Machine-learning estimates:

ML-r2SCAN run on CuSn2SbPd3 in I-42m finished: formation enthalpy = -0.3 eV atom⁻¹
ML-r²SCAN+rVV10 run on orthorhombic LaOTe2 in Cmcm finished: formation enthalpy = -2.0 eV atom⁻¹
ML-r2SCAN run on hexagonal YbAuIn in P-62m finished: formation enthalpy = -0.8 eV atom⁻¹
ML-r2SCAN run on triclinic LiBe2Ru in P-1 finished: formation enthalpy = -0.1 eV atom⁻¹
ML-r2SCAN run on Mg16SiC7 in Fm-3m finished: formation enthalpy = 0.1 eV atom⁻¹
ML-r2SCAN run on triclinic Ca3Zn2In3BiPt6 in P-1 finished: formation enthalpy = -0.7 eV atom⁻¹
ML-HSEsol run on Pd2IrO5 in P4/nmm finished: formation enthalpy = -0.5 eV atom⁻¹
ML-r²SCAN+rVV10 run on monoclinic C10H8Cl2I2N2Pt in C2/c finished: formation enthalpy = -0.1 eV atom⁻¹
ML-r²SCAN+U run on monoclinic Li2Mn5F12 in P21/c finished: formation enthalpy = -3.0 eV atom⁻¹
ML-r²SCAN+U run on cubic Sr2AlCr3NO9 in Pm-3m finished: formation enthalpy = -2.4 eV atom⁻¹
ML-HSE06 run on rhombohedral lithium metaphosphate in R3c finished: formation enthalpy = -2.3 eV atom⁻¹
ML-r²SCAN+U run on triclinic CsWPO5 in P-1 finished: formation enthalpy = -2.4 eV atom⁻¹
ML-r2SCAN run on tetragonal Mg2NbAl5B2 in P4/mbm finished: formation enthalpy = -0.1 eV atom⁻¹
ML-r²SCANh run on monoclinic InAs12Sc11O48 in C2 finished: formation enthalpy = -2.4 eV atom⁻¹
ML-r²SCAN+D4 run on CuS in P-3m1 finished: formation enthalpy = -0.2 eV atom⁻¹
ML-r2SCAN run on orthorhombic W2MnNiP2 in Pmn21 finished: formation enthalpy = -0.4 eV atom⁻¹
ML-r2SCAN run on triclinic HfZr5Ge3N7 in P-1 finished: formation enthalpy = -1.4 eV atom⁻¹
ML-r2SCAN run on tetragonal Ni4Pt4Ga in I4/mmm finished: formation enthalpy = -0.2 eV atom⁻¹
ML-r2SCAN run on La2AlZn3Cd3Cu in P1 finished: formation enthalpy = -0.3 eV atom⁻¹
ML-r²SCAN+rVV10 run on Ba3CaSn12S16 in Pm finished: formation enthalpy = -1.0 eV atom⁻¹
ML-optB86b-vdW run on orthorhombic La3S4 in Cmmm finished: formation enthalpy = -2.3 eV atom⁻¹
ML-r2SCAN run on trigonal Hf6Ti4V5Si9 in P-31m finished: formation enthalpy = -0.8 eV atom⁻¹
ML-r2SCAN run on orthorhombic Sc8PtAl2 in Immm finished: formation enthalpy = -0.4 eV atom⁻¹
ML-r2SCAN run on triclinic Sr9FeH12C6N in P-1 finished: formation enthalpy = -0.4 eV atom⁻¹